These calculated values have been blurred a little, so none is exact

With approximate HSE06, we obtain for a Re atom occupying a W site next to a H interstitial in bulk 2H-WS2 (remark: the donor level of Re_W is probably too deep) a binding energy when E_F lies at mid-gap of 0.82 eV. With approximate HSE06, we obtain for a nearest-neighbor pair of a H atom at an interstitial site and Y substituting for Zr in zircon-type ZrSiO4 an equilibrium binding energy at the host's own trapped electron's level of 0.05 eV. Calculations on silicon at a carbon site paired with a carbon vacancy in 4H-SiC with approximate HSE06 (remark: Si_C–v_C can rearrange into a lower defect) yield a complex binding energy for total charge -1 of 1.21 eV. Calculations on one C atom in place of a host O atom paired with one Fe atom in place of a host Ga atom at nearest-neighbour distance in β-Ga2O3 with approximate HSE06 yield a charge-neutral pair binding energy of -0.21 eV. With approximate HSE06, we obtain for a complex of a N atom occupying an As site and Si at an As site in ZB GaAs a complex binding energy with E_F at mid-gap of 0.21 eV. With approximate HSE06, we obtain for B occupying one Si site paired with the P_Si substitutional defect at nearest-neighbour distance in HfSiO4 (I41/amd) a binding energy, neutral complex from neutral partners of 5.95 eV. With approximate HSE06, we obtain for a nearest-neighbor pair of a missing N atom and Sn on the Ga site in hexagonal GaN a thermodynamic +2/+1 level above the valence band of 2.27 eV. With approximate HSE06, we obtain for the 1NN complex of the S_Si substitutional defect with the Al-on-Si substitution in diamond cubic Si (Fd-3m) a +1/0 thermodynamic level (from VBM) of 0.59 eV. With approximate HSE06, we obtain for a V_O vacancy in HfZrO4 (Pc) (an ordered alloy) a +2/+1 charge-state transition energy above the VBM of 3.19 eV. With approximate HSE06, we obtain for the C_O substitutional defect and Y on the Hf sublattice side by side in polar orthorhombic HfO2 a -2/-3 ionization level above the VBM of 3.55 eV. Calculations on S_int with charge 0 in SrTiO3 (I4/mcm) (tetragonal) with approximate r2SCAN yield a migration energy (in all three dimensions) of 0.85 eV. With approximate HSE06, we obtain for a Ge_Al substitution beside gallium in place of one aluminum atom in wurtzite AlN an energy of the +1/-1 transition below the conduction band bottom of 1.01 eV. With approximate HSE06, we obtain for one N atom in place of a host O atom directly beside one Zr atom in place of a host La atom in A-La2O3 a binding energy for N_O(-1) + Zr_La(+1) → N_O–Zr_La(0) of -0.04 eV. Calculations on C occupying one N site immediately neighbouring C occupying one N site in bulk hexagonal BN with approximate HSE06 yield a neutral-state association energy of -0.03 eV. With approximate HSE06, we obtain for interstitial H beside Al on the Si site in sinoite (Si2N2O) a thermodynamic 0/-2 level above the valence band of 4.79 eV. With approximate HSE06, we obtain for substitutional C on the Ge site paired with the H_i defect at nearest-neighbour distance in diamond-cubic Ge (Fd-3m) (remark: at or just beyond a band edge in HSE06) a +1/0 level, VBM-referenced of 0.3 eV. With approximate HSE06, we obtain for the V_Si-Li_i complex in α-quartz SiO2 (P3221) (remark: the atom fills the vacancy; v_Si–Li_i(-3) may not be converged; v_Si(-4) may not be converged; the host may rearrange around Li_i(-1)) a complex binding energy with E_F at the conduction band's bottom of 3.8 eV. Calculations on the 1NN complex of B substituting for Ge with a single Ge vacancy in SiGe, ordered as zinc blende (the real alloy is random) with approximate HSE06 (remark: B_Ge–v_Ge(-2) can rearrange into a lower defect; B_Ge–v_Ge(-3) can rearrange into a lower defect; at or just beyond a band edge in HSE06) yield a CBM-referenced depth of ε(-2/-3) of -0.53 eV. With approximate HSE06, we obtain for a vacancy of In next to interstitial H in bixbyite In2O3 (remark: the host may rearrange around v_In–H_i(+1)) a transition level below conduction band (+1/-2) of 0.88 eV. Calculations on one C atom in place of a host Si atom with Hf at a site normally held by Si as its nearest neighbour in β-Si3N4 with approximate HSE06 yield a complex binding energy, C_Si(0) + Hf_Si(0) → C_Si–Hf_Si(0) of 1.1 eV. Calculations on the 0 state of Zn interstitial in monoclinic ZrO2 with approximate r2SCAN yield a rate-limiting migration barrier (at least along [0 1 0]) of 2.77 eV. Calculations on an extra H atom between lattice sites as a nearest neighbour of a vacancy left by a missing Al atom in rhombohedral LaAlO3 (R-3c) with approximate HSE06 (remark: the host may rearrange around v_Al–H_i(+1)) yield a binding energy of the pair in charge state +1 of 1.4 eV. Calculations on La_i(+3) in CdTe (zinc-blende) with approximate r2SCAN (remark: The lowest form's or the saddle's largest moves, in the smaller cell and then in HSE06, add up to over 0.8 Å, so HSE06's value is less sure) yield a migration energy (in all three dimensions) of 0.68 eV. Calculations on an empty W lattice site with one O atom in place of a host Se atom as its nearest neighbour in 2H-WSe2 (P63/mmc) with approximate HSE06 yield a binding energy for O_Se(0) + v_W(0) → O_Se–v_W(0) of 0.54 eV.